Surrogate-model predictions for possibly hypothetical materials (not calculations):

Al0.5Ga0.5As0.125P0.875/Al0.8125Ga0.1875As0.625P0.375 on In0.75Al0.25As(001) | ML-HSE06+SOC (remark: this method failed a lab check) | valence band discontinuity ΔEv (positive if higher in Al0.5Ga0.5As0.125P0.875): 0.08 eV
junction between In0.125Ga0.875P and Ge (substrate: AlAs(110)) | ML-HSE06+SOC (remark: this method failed a lab check) | valence band discontinuity ΔEv (positive if higher in In0.125Ga0.875P): -0.92 eV
Hg0.6875Zn0.3125S0.0625Te0.9375/Zn0.875Mg0.125Te on CdTe(001) | ML-HSE06+SOC (remark: this method failed a lab check) | valence band discontinuity ΔEv (positive if higher in Hg0.6875Zn0.3125S0.0625Te0.9375): 0.28 eV
junction between In0.5Ga0.5As and In0.9375Al0.0625P (substrate: In0.1875Al0.8125As(001)) | ML-HSE06+SOC (remark: this method failed a lab check) | valence band discontinuity ΔEv (positive if higher in In0.5Ga0.5As): 0.51 eV
junction between In0.125Al0.875N and In0.25Al0.1875Ga0.5625N (substrate: GaN(0001)) | ML-HSE06+SOC (remark: this method failed a lab check) | valence band discontinuity ΔEv (positive if higher in In0.125Al0.875N): -0.57 eV
junction between AlAs0.6875P0.3125 and In0.5625Al0.125Ga0.3125As0.25Sb0.75 (substrate: InP(001)) | ML-HSE06+SOC (remark: this method failed a lab check) | valence band discontinuity ΔEv (positive if higher in AlAs0.6875P0.3125): -1.24 eV
junction between Hg0.125Zn0.875Se0.3125Te0.6875 and AlSb (substrate: InP(110)) | ML-HSE06+SOC (remark: this method failed a lab check) | valence band discontinuity ΔEv (positive if higher in Hg0.125Zn0.875Se0.3125Te0.6875): -0.64 eV
junction between ZnS and GaAs0.25P0.75 (substrate: GaAs(001)) | ML-HSE06+SOC (remark: this method failed a lab check) | valence band discontinuity ΔEv (positive if higher in ZnS): -1.13 eV
junction between GaAs0.6875P0.3125 and InAs0.9375P0.0625 (substrate: Hg0.3125Mg0.6875S(001)) | ML-HSE06+SOC (remark: this method failed a lab check) | valence band discontinuity ΔEv (positive if higher in GaAs0.6875P0.3125): -0.27 eV
junction between InP and Hg0.375Zn0.625S0.5625Se0.4375 (substrate: InP(001)) | ML-HSE06+SOC (remark: this method failed a lab check) | valence band discontinuity ΔEv (positive if higher in InP): 0.19 eV
junction between GaSb and Al0.25Ga0.75Sb (substrate: InP(001)) | ML-HSE06+SOC (remark: this method failed a lab check) | valence band discontinuity ΔEv (positive if higher in GaSb): 0.12 eV
junction between In0.625Ga0.375P and AlAs0.5625P0.4375 (substrate: In0.625Ga0.375P(001)) | ML-HSE06+SOC (remark: this method failed a lab check) | valence band discontinuity ΔEv (positive if higher in In0.625Ga0.375P): 0.17 eV
junction between In0.6875Al0.0625Ga0.25As and Zn0.125Mg0.875S0.375Se0.625 (substrate: InP(001)) | ML-HSE06+SOC (remark: this method failed a lab check) | valence band discontinuity ΔEv (positive if higher in In0.6875Al0.0625Ga0.25As): 1.81 eV
junction between In0.0625Al0.8125Ga0.125P and In0.125Al0.625Ga0.25P (substrate: GaAs(001)) | ML-HSE06+SOC (remark: this method failed a lab check) | valence band discontinuity ΔEv (positive if higher in In0.0625Al0.8125Ga0.125P): -0.09 eV
junction between In0.0625Ga0.9375As and Si0.125Al0.875 (substrate: GaAs(110)) | ML-HSE06+SOC (remark: this method failed a lab check) | valence band discontinuity ΔEv (positive if higher in In0.0625Ga0.9375As): 0.58 eV
GaAs/In0.8125Al0.1875As on GaAs(001) | ML-HSE06+SOC (remark: this method failed a lab check) | valence band discontinuity ΔEv (positive if higher in GaAs): -0.18 eV
junction between Hg0.0625Zn0.6875Cd0.25Se and Al0.9375Ga0.0625As (substrate: GaAs(001)) | ML-HSE06+SOC (remark: this method failed a lab check) | valence band discontinuity ΔEv (positive if higher in Hg0.0625Zn0.6875Cd0.25Se): -0.29 eV
junction between In0.1875Al0.25Ga0.5625As and Ge (substrate: InP(110)) | ML-HSE06+SOC (remark: this method failed a lab check) | valence band discontinuity ΔEv (positive if higher in In0.1875Al0.25Ga0.5625As): -0.70 eV
junction between GaSb and In0.4375Ga0.5625As0.5Sb0.5 (substrate: InP(001)) | ML-HSE06+SOC (remark: this method failed a lab check) | valence band discontinuity ΔEv (positive if higher in GaSb): 0.31 eV
junction between In0.375Al0.625As and GaAs0.75Sb0.25 (substrate: ZnS0.25Te0.75(110)) | ML-HSE06+SOC (remark: this method failed a lab check) | valence band discontinuity ΔEv (positive if higher in In0.375Al0.625As): -0.60 eV
junction between In0.1875Ga0.8125As0.0625Sb0.9375 and In0.8125Al0.1875As (substrate: GaSb(001)) | ML-HSE06+SOC (remark: this method failed a lab check) | valence band discontinuity ΔEv (positive if higher in In0.1875Ga0.8125As0.0625Sb0.9375): 0.64 eV
junction between In0.375Ga0.625As and ZnS0.25Se0.0625Te0.6875 (substrate: GaAs0.625Sb0.375(110)) | ML-HSE06+SOC (remark: this method failed a lab check) | valence band discontinuity ΔEv (positive if higher in In0.375Ga0.625As): 0.26 eV
Cd0.9375Mg0.0625Se/MgS on GaAs0.25Sb0.75(001) | ML-HSE06+SOC (remark: this method failed a lab check) | valence band discontinuity ΔEv (positive if higher in Cd0.9375Mg0.0625Se): 1.22 eV
junction between In0.5Ga0.5As0.3125P0.6875 and InAs0.125P0.875 (substrate: GaAs(001)) | ML-HSE06+SOC (remark: this method failed a lab check) | valence band discontinuity ΔEv (positive if higher in In0.5Ga0.5As0.3125P0.6875): -0.05 eV